{"formula": "MnCo2Ni8", "sg": "C2/m", "xc": "ML-r2SCAN", "reflectance at the dip [%]": 61.6}
{"formula": "cubic Au17Li15", "sg": "No. 225", "xc": "ML-r2SCAN", "reflectance at the dip [%]": 56.5}
{"formula": "tetragonal Ra5O4", "sg": "No. 87", "xc": "ML-r²SCAN+rVV10", "reflectance at the dip [%]": 6.4}
{"formula": "tetragonal GaPd4Be5", "sg": "No. 123", "xc": "ML-r2SCAN", "reflectance at the dip [%]": 46.5}